A fitted model's guesses:

1L-MoSSe (Se side down) on a Ni(111) electrode
functional: ML-r2SCAN+rVV10 with HSE06 band edges
remark: this method failed a lab check
ΦBn: 0.92 eV

monolayer BiOBr on Rh(100)
functional: ML-r2SCAN+rVV10 with HSE06 band edges
remark: this method failed a lab check
ΦBn: -0.38 eV

monolayer PdSe2 on Al(100)
functional: ML-r2SCAN+rVV10 with HSE06 band edges
remark: this method failed a lab check
ΦBn: 1.07 eV

1L-SnSe on a TiSe2 electrode
functional: ML-r2SCAN+rVV10 with HSE06 band edges
remark: this method failed a lab check
ΦBn: 1.54 eV

1L-MoSSe (Se side down) on a TiSe2 electrode
functional: ML-r2SCAN+rVV10 with HSE06 band edges
remark: this method failed a lab check
ΦBn: 1.67 eV

1L-PtS2 on a CuZn(110) electrode
functional: ML-r2SCAN+rVV10 with HSE06 band edges
remark: this method failed a lab check
ΦBn: 1.01 eV

monolayer InSe on TiC(100)
functional: ML-r2SCAN+rVV10 with HSE06 band edges
remark: this method failed a lab check
ΦBn: 0.49 eV

monolayer SnSe on Mo(100)
functional: ML-r2SCAN+rVV10 with HSE06 band edges
remark: this method failed a lab check
ΦBn: 0.64 eV